Estimates, from a fitted model

For each compound: ML-estimated high-frequency dielectric constant; ML-estimated rigidity [GPa]; ML-estimated bandgap [electronvolts]; ML-estimated thermal conductivity [W/(m K)]; ML-estimated Debye temperature Θ_D [K]
orthorhombic NaV₁.₉₆Nb₀.₀₄O₅ (sodium vanadium niobium oxide) (Pmmn), 5.5 32 0.86 2.87 432
Sn(GeS2)2, 8.0 16 1.95 1.15 221
KP₁₅ (potassium phosphide), 8.1 15 1.60 4.20 295
Nd₆O₄ClN₃, 5.1 50 2.48 2.33 322
La₂Zr₃Br₃N₅, 6.0 37 2.74 3.63 299
Sb₂S₂.₉₆Se₀.₀₄, 12.1 16 1.67 1.10 213
SbP, 23.7 28 0.82 9.2 253
Ca₀.₂Ba₀.₈H₂ (calcium barium hydride), 3.98 21 3.43 2.34 277
Li2BiBr5, 4.34 9 2.53 0.419 154
Sn2TiSe6, 12.9 19 0.53 2.14 195
Li₄ScBi₃Mo₂O₁₄, 4.35 30 3.09 1.28 328
Pb₀.₈₉Sn₀.₁₁Se (lead tin selenide), 24.6 26 0.10 1.26 173
triclinic Sb₂CuF₁₂ (P1̄), 2.06 13 3.74 2.08 239
Y₀.₂VBi₀.₈O₄ (yttrium vanadium bismuth oxide), 5.3 36 2.65 1.48 329
Yb2Hf2P3Rh3O19, 3.85 62 2.78 3.72 415
Sr0.7La0.3FeO3, 8.1 80 1.05 2.86 504